Estimates, from a fitted model

Each compound, then its ML-estimated elastic constant c13 [GPa]
F2C (#139) 3.08
PbZn2 intermetallic 40.4
Br6CrRb3 (#163) 8.5
As0.6P1.4Pd3S8 18.6
Fe0.97Co0.03Se2 67
thallium iron fluoride (Tl2Fe3F8) 49.6
nickel aluminum hydride (Ni2AlH2) 107
Co9Se13 41.9
F2 2.73
Bi2Te2.92Se0.08 (#166) 24.9
yttrium cobalt gallium germanide (YCoGa3Ge) 58
lithium potassium tungsten oxide (LiKWO4) 18.4
LiHSO4 19.3
Ti9LaAl12Cu13 intermetallic 75
La0.1Y0.9 intermetallic 21.9
K4Ge6As9 14.7
Co4Sc3C3B4 126
HO3 6.6
Ca2LuNbO6 92
Mg3CdO4 91
CaSi2Ru2 81
Er4Rb3Li3Se9O30 24.9
Yb3Rb3Fe2S8 18.2
Pr2Y 17.7